compound	method	remark	predicted energy gap including band tails [eV]
amorphous Si92Mn8 oxynitride with 18% N	ML-hybrid DFT (HSE06)	a learned potential made the glass	4.4